Estimates for ideal, clean interfaces

surrogate r2SCAN+rVV10 gives I4/mmm VNi3(001) on P63/mmc TiSe(10-10) a work of separation of 3.05 J/m².
surrogate r2SCAN+rVV10 gives Fm-3m Al(100) on P-3m1 BaMg2P2(0001) (remark: this method failed a lab check: work of separation) a work of separation of 0.87 J/m².
surrogate r2SCAN+rVV10 predicts that NbB₂(10-11) on a ScS(100) substrate has a work of separation of 1.56 J/m².
surrogate r2SCAN+rVV10 gives Sr(10-10) on a Nb₃Au(111) substrate a work of separation of 2.19 J/m².
surrogate r2SCAN+rVV10 predicts that Rh₂P(111) on a Hf₅Te₄(110) substrate has a work of separation of 1.81 J/m².
surrogate r2SCAN+rVV10 predicts that TiAlN₂(001) [rock salt (100)] on a cubic NbN(100) substrate has a work of separation of 1.58 J/m².
surrogate r2SCAN+rVV10 predicts that Fd-3m TiW(111) [bcc (111)] on R-3m YOF(0001) (remark: this method failed a lab check: work of separation) has a work of separation of 1.19 J/m².
surrogate r2SCAN+rVV10 predicts that InF₃(01-12) on a Mg₃P₂O₈(011) substrate has a work of separation of 0.9 J/m².
surrogate r2SCAN+rVV10 gives HfS₃(001) on a Ba₂ZnSb₂(110) substrate a work of separation of 0.42 J/m².
surrogate r2SCAN+rVV10 gives Fm-3m TiN(100) on P42/mnm ZnF2(100) (remark: this method failed a lab check: work of separation) a work of separation of 1.59 J/m².
surrogate r2SCAN+rVV10 predicts that P-3m1 NiTe2(0001) on Pnma Ni2Si(001) has a work of separation of 1.62 J/m².
surrogate r2SCAN+rVV10 gives I41/a SrMoO4(001) on P4/nmm AgLaOS(001) a work of separation of 0.57 J/m².
surrogate r2SCAN+rVV10 gives Pb(100) on a NiSi(001) substrate a work of separation of 1.57 J/m².
surrogate r2SCAN+rVV10 predicts that Cu₃NbSe₄(100) on a Cu₂ZnGeSe₄(001) substrate has a work of separation of 0.96 J/m².
surrogate r2SCAN+rVV10 gives Er(10-10) on a LiOH(001) substrate (remark: this method failed a lab check: work of separation) a work of separation of 0.89 J/m².
surrogate r2SCAN+rVV10 gives TiO₂(110) (P4₂/mnm) on a ZrCoBi(110) substrate a work of separation of 2.02 J/m².